Properties predicted by machine learning for possibly hypothetical materials.

Calculations on the (100) surface of Ag5(VO4)Te [P4/nmm] (from the bulk band edges) with ML-HSE06 yield an IP of 5.4 eV.
Calculations on the (110) surface of Co2P2O7 [C2/m] (from the bulk band edges) with ML-HSE06 yield an IP of 7.8 eV.
Calculations on the (11-2) surface of CaSi(AsO4)2 [C2/m] (from the bulk band edges) with ML-HSE06 yield an IP of 9.1 eV.
With ML-HSE06, we obtain for the (1 0 1) surface of orthorhombic LiSrPaO<sub>4</sub> (lithium strontium protactinium oxide) [Pnma, No. 62] (from the bulk band edges) an IP of 6.0 eV.
With ML-HSE06, we obtain for the tetragonal ordered Hg<sub>0.25</sub>Cd<sub>0.75</sub>S (0 0 1) surface [P-4m2, No. 115] (from the bulk band edges) an IP of 6.3 eV.
Calculations on the (100) surface of Ba2P2S6 [P21/c] (from the bulk band edges) with ML-r2SCAN+rVV10 yield an IP of 5.9 eV.
With ML-HSE06, we obtain for the (1 1 0) surface of orthorhombic KBi<sub>2</sub>CuI<sub>4</sub> (potassium bismuth copper iodide) [Cmc2<sub>1</sub>, No. 36] (from the bulk band edges) an IP of 5.3 eV.
With ML-r2SCAN+rVV10, we obtain for the triclinic RbBa<sub>6</sub>Sb<sub>2</sub>As<sub>3</sub> (0 1 -2) surface [P-1, No. 2] (from the bulk band edges) an IP of 2.9 eV.